Surrogate-model predictions

| Formula | Symmetry | Case | Method | Remark | Result |
|---|---|---|---|---|---|
| θ-Al2O3 | - | first-neighbour pair formed by the Ga-on-Al substitution and an interstitial Cu atom | ML-predicted HSE06 | - | binding energy with pair and constituents neutral 0.32 eV |
| monoclinic HfO2 | - | F_O-Fe_Hf complex | surrogate HSE06 | - | neutral complex dissociation energy 4.89 eV |
| monoclinic ZrO2 | P21/c | extra, interstitial Co atom beside a vacancy on the O site | surrogate HSE06 | - | binding energy when E_F lies at the conduction band's bottom 1.12 eV |
| Ge | - | mobile interstitial C, q = -1, diamond-cubic | estimated r2SCAN | - | migration barrier 0.42 eV |
| wurtzite AlN | - | Mg on Al's site next to Si on N's site | ML-predicted HSE06 | shallow levels aren't counted | +2/+1 level relative to the VBM 1.56 eV |
| tetragonal SrTiO3 | - | nearest-neighbor pair of a Mg_Ti substitution and Cl in place of one O atom | ML-predicted HSE06 | - | binding energy, neutral complex from neutral partners 2.67 eV |
| SiC | F-43m | Ca on interstitial sites [+2], 3C | ML-estimated r2SCAN | - | activation energy for migration 2.18 eV |
| wurtzite GaN | - | substitutional Ti on the Ga site with the Al_Ga substitutional defect as its nearest neighbour | estimated HSE06 | - | binding energy when E_F lies at the conduction band's bottom 0.01 eV |
| bixbyite In2O3 | Ia-3 | nearest-neighbor pair of an extra, interstitial nickel atom and substitutional oxygen on the indium sublattice | ML-estimated HSE06 | - | pair binding energy (O_In(+1) + Ni_i(+2) → O_In–Ni_i(+3)) 0.29 eV |
| InGaZnO4 | P2/m | Ba_Zn-F_i complex, an ordered alloy | ML-HSE06 | - | pair binding energy at total charge +1 1.09 eV |
| monoclinic Ga2O3 | - | Be_i-N_i complex | estimated HSE06 | shallow levels aren't counted | +3/+1 level relative to the VBM 1.4 eV |
| zinc-blende InP | - | B on the In site next to a Zn_In substitution | ML-HSE06 | - | complex binding energy with E_F at mid-gap -0.05 eV |
| Si2N2O | Cmc21 | W_int [0], orthorhombic | ML-predicted r2SCAN | - | migration barrier 1.05 eV |
| GaAs | F-43m | Cd migration by the vacancy mechanism, zinc-blende, on Ga's site, paired with a vacancy of Ga, charge -4 | surrogate r2SCAN | - | hopping barrier for long-range diffusion 2.07 eV |
| MgO | Fm-3m | Nb_Mg-Cl_i complex | surrogate HSE06 | - | pair binding energy (Nb_Mg(+1) + Cl_i(0) → Nb_Mg–Cl_i(+1)) 1.05 eV |
| HfZrO4 | Pc | La_Hf-W_Zr complex, an ordered alloy | estimated HSE06 | shallow levels aren't counted | ε(-2/-3) − E_V 5.09 eV |
| GaSb | F-43m | interstitial Co atoms, q = +2, zinc-blende | estimated r2SCAN | - | diffusion barrier 0.45 eV |
| La2O3 | - | P on O moving with a neighbouring V_O [+1], hexagonal | ML-r2SCAN | - | migration barrier 1 eV |
| silicon | - | substitutional Zn on the Si sublattice diffusing with a Si vacancy carrying total charge +2 | estimated r2SCAN | - | energy barrier for diffusion (excluding formation) 1.33 eV |
| α-quartz SiO2 | - | nearest-neighbour configuration of the Ga-on-Si substitution and the Fe_i defect | surrogate HSE06 | - | binding energy of the pair in charge state +1 3.07 eV |